In place of calculations or measurements, all entries below give a machine-learned model's estimate of what the named method would yield. Some random noise has been added.

This section concerns the defect in diamond-cubic Ge (Fd-3m) made by adding the nitrogen interstitial to a single AlV defect (remark: all defects neutral), whose interstitial-to-cluster binding energy in ML-estimated DFT-HSE06 is 3.6 eV.
System: an extra chromium atom on the monolayer immediately neighbouring a single zirconium atom replacing Te in monolayer MoTe2; functional: ML-estimated DFT-HSE06; association energy (energy released on pairing, with all species neutral): 1.8 eV.
Here the binding energy (positive if they attract) (between neutral defects) for Sr on Ce's site next to interstitial Cu in ceria (CeO2) (Fm-3m) is given by ML-estimated DFT-HSE06 as 3.25 eV.
According to ML-estimated DFT-r2SCAN, the dopant segregation energy (positive if the dopant prefers the semiconductor interior to every interface site) for the Cu_i defect sitting between the Ti3Au film and the Si(100) surface (remark: an idealized interface) equals about -1.53 eV.
When nitrogen at a site normally held by S immediately neighbouring a single cadmium atom replacing W in monolayer WS2 is treated with ML-estimated DFT-HSE06, the pair dissociation energy (energy needed to split the neutral pair into isolated neutral defects) is about 1.0 eV.
For the minimum segregation energy (interface minus semiconductor interior, at the most favourable site) for tin substituting for Ge at the junction of YPt3 (relaxed from COD 1537937) and Ge(111) (remark: an idealized interface), the ML-estimated DFT-r2SCAN value is about -0.4 eV.
Density functional theory with ML-estimated DFT-HSE06 puts the binding energy (positive if they attract) (between neutral defects) for the complex formed by a Si atom occupying an O lattice site and a Cr interstitial (Si_O–Cr_i) in tetragonal SrTiO3 (I4/mcm, tetragonal) at about 2.58 eV.
For the binding energy (positive if they attract) (between neutral defects) for a tungsten substitutional on indium complexed with a carbon substitutional on phosphorus in InP (indium phosphide), the ML-estimated DFT-HSE06 value is 0.51 eV.
With exchange and correlation described by ML-estimated DFT-HSE06, the binding energy Eb (positive = bound) for neutral defects for the Se_O-Cl_i complex in rutile (titania) is 1.2 eV.
Based on ML-estimated DFT-HSE06, the interstitial-to-cluster binding energy for one iron atom in an interstitial position trapped by the C4V cluster in silicon (remark: all defects neutral) is estimated at 1.3 eV.
The short answer is that the ML-estimated DFT-r2SCAN segregation energy per dopant atom for the YGe/Si(111) heterointerface hosting the sulfur-on-Si substitution (remark: an idealized interface) is -1.93 eV.
When O substituting for As complexed with Bi substituting for Ga (O_As–Bi_Ga) in gallium monoarsenide is treated with ML-estimated DFT-HSE06, the pairing energy (energy cost of separating the pair) for neutral defects is 2.3 eV.
For the segregation energy (final minus initial energy as the dopant leaves the semiconductor interior for the best interface site) of a single carbon interstitial at the interface of a-Lu0.8Ti0.2O1.6 on Si(100) (remark: an idealized interface; a learned potential made the glass), ML-estimated DFT-r2SCAN yields -0.8 eV.
